Surrogate-model predictions

1. alpha-Al2O3 (R-3c), complex of sodium in place of one aluminum atom and a V_Al vacancy: surrogate HSE06 energy lowering upon pairing, Na_Al(0) + v_Al(+2) → Na_Al–v_Al(+2) 1.64 eV
2. monoclinic HfO2 (P21/c), complex of a magnesium atom occupying a hafnium site and nickel substituting for hafnium: surrogate HSE06 binding energy (positive if they attract) (Fermi level at mid-gap) -0.59 eV